Estimates for ideal, clean interfaces

tungsten mononitride (0001) deposited on calcium pyrotantalate (110) by ML-estimated r²SCAN+rVV10 (remark: this method failed a lab check: work of separation) -> ideal work of separation 1.33 J m-2
BaPd(010) deposited on YRh2(111) by ML-estimated r²SCAN+rVV10 -> ideal work of separation 1.84 J m-2
gold(110) deposited on tantalum hemicarbide (0001) by ML-estimated r²SCAN+rVV10 -> ideal work of separation 3.92 J m-2
hafnium(0001) deposited on zirconium carbide (100) by ML-estimated r²SCAN+rVV10 -> ideal work of separation 3.24 J m-2
Sr2Nb5O9(001) deposited on lithium chloride (100) by ML-estimated r²SCAN+rVV10 (remark: this method failed a lab check: work of separation) -> ideal work of separation 0.85 J m-2
magnesium antimonate (001) deposited on Sr4As2O(001) by ML-estimated r²SCAN+rVV10 -> ideal work of separation 2.61 J m-2
I4/mcm V5Si3(101) on R-3c AlF3(01-12) by ML-estimated r²SCAN+rVV10 (remark: this method failed a lab check: work of separation) -> ideal work of separation 0.95 J m-2
Pnnm FeSe2(010) on Fm-3m RbCl(100) by ML-estimated r²SCAN+rVV10 -> ideal work of separation 0.25 J m-2
dysprosium(10-11) deposited on barium fluoride (111) by ML-estimated r²SCAN+rVV10 (remark: this method failed a lab check: work of separation) -> ideal work of separation 0.85 J m-2
Co2MnSn(100) deposited on vanadium aluminum carbide (0001) by ML-estimated r²SCAN+rVV10 -> ideal work of separation 5.18 J m-2
niobium(110) bonded to rock salt-type hafnium nitride (001) by ML-estimated r²SCAN+rVV10 (remark: this method has passed no lab check, and failed one on pairs that react) -> ideal work of separation 3.34 J m-2
Zr3AlN(010) deposited on LaPb3(111) by ML-estimated r²SCAN+rVV10 -> ideal work of separation 2.53 J m-2